Estimates for ideal, clean interfaces

| Formula | Theory | Remark | Work of separation [J m⁻²] |
|---|---|---|---|
| Nb3S4(10-10)/SrCl2(110) interface | ML-estimated r²SCAN+rVV10 | this method failed a lab check: work of separation | 0.99 |
| Nb(110)/Cu3TaSe4(110) interface | ML-estimated r²SCAN+rVV10 | this method failed a lab check: work of separation | 1.74 |
| ThIr5(11-21)/RbLaSe2(0001) interface | ML-estimated r²SCAN+rVV10 | this method failed a lab check: work of separation | 0.46 |
| Fm-3m ZrN(100) on P43212 Y2Ge2O7(001) | ML-estimated r²SCAN+rVV10 | this method failed a lab check: work of separation | 1.79 |
| P4132 Ta3Al2C(100) on Pbcn W2C(111) | ML-estimated r²SCAN+rVV10 | - | 5.43 |
| NbPd3(112)/SrTl(110) interface | ML-estimated r²SCAN+rVV10 | - | 2.41 |
| BaS3(100)/SrCaGe(001) interface | ML-estimated r²SCAN+rVV10 | - | 1.94 |
| Cu2MgSiS4(010)/MoSe2(0001) interface | ML-estimated r²SCAN+rVV10 | - | 0.27 |
| Cu(110)/MgO(100) interface | ML-estimated r²SCAN+rVV10 | this method failed a lab check: work of separation | 0.83 |
| Ta2N(0001)/WSi2(110) interface | ML-estimated r²SCAN+rVV10 | - | 5.32 |
| C2/m Nb2Se(100) on Pnnm PtGe2(110) | ML-estimated r²SCAN+rVV10 | - | 1.57 |
| VH2(111)/BeTe(111)A interface | ML-estimated r²SCAN+rVV10 | this method failed a lab check: work of separation | 0.85 |